Estimated by a model fitted to DFT

formula; functional; remark; work of interfacial separation [J m⁻²]
YB6 (111)/Ti5Te4 (100) stack; ML-estimated r2SCAN+rVV10; -; 0.61
SrSnO3 (001)/ZrOS (110) stack; ML-estimated r2SCAN+rVV10; -; 1.81
AlGaN2 (010) [wurtzite (10-10)]/Sr2NI (10-11) stack; ML-estimated r2SCAN+rVV10; -; 0.71
Pm-3m LuMg(110) on Pnma BaCu2S2(001); ML-estimated r2SCAN+rVV10; this method failed a lab check: work of separation; 2.78
C2/m CoGe(110) on Pmn21 Cu2ZnSiS4(010); ML-estimated r2SCAN+rVV10; this method failed a lab check: work of separation; 1.22
LaZn (100)/Sr3Ti2O7 (001) stack; ML-estimated r2SCAN+rVV10; this method failed a lab check: work of separation; 1.64
Cd (10-10)/NbIr (101) stack; ML-estimated r2SCAN+rVV10; -; 2.51
ThSe (100)/MgCu2 (110) stack; ML-estimated r2SCAN+rVV10; -; 1.82